Machine-learning estimates, not calculations

compound & symmetry & case & method & remark & result \\
\hline
4H-SiC & P63mc & Nb substituting for Si paired with a Sn atom occupying a C site & ML-estimated HSE06 & - & binding energy of the +1 complex 0.77 eV \\
polar orthorhombic HfO2 & - & Na_Hf-Se_O pair & ML-HSE06 & - & energy lowering upon pairing, Na_Hf(-3) + Se_O(+2) → Na_Hf–Se_O(-1) 2.38 eV \\
α-Al2O3 & R-3c & Zn on the Al sublattice as a nearest neighbour of Re on the Al sublattice & ML-predicted HSE06 & - & fixed-charge binding energy (q = 0) 0.6 eV \\
monoclinic ZrO2 & - & Ba_Zr substitutional defect with Sb occupying one Zr site as its nearest neighbour & ML-estimated HSE06 & shallow levels aren't counted & position of the +2/+1 level above the VBM 0.51 eV \\
wurtzite GaN & P63mc & O-on-N substitution and substitutional I on the N site side by side & ML-HSE06 & - & pair binding energy (I_N(0) + O_N(+1) → I_N–O_N(+1)) 0.32 eV \\
α-quartz SiO2 & - & V_O-F_i pair & ML-HSE06 & - & neutral complex dissociation energy 3.03 eV \\
β-Ga2O3 & - & nearest-neighbor pair of a N_i interstitial and Hf replacing a Ga atom & estimated HSE06 & - & neutral-state association energy 2.31 eV \\
rutile GeO2 & - & Si_O substitutional defect in the first coordination shell of a single Ti atom replacing Ge & ML-estimated HSE06 & shallow levels aren't counted & transition level above valence band (+6/+4) 1.09 eV \\
h-BN & P63/mmc & nearest-neighbor pair of a V_N vacancy and substitutional Ga on the B sublattice & surrogate HSE06 & - & binding energy of the neutral pair 3.39 eV \\
bixbyite In2O3 & - & S on O's site next to Si on O's site & ML-predicted HSE06 & - & complex binding energy for total charge +6 -0.43 eV \\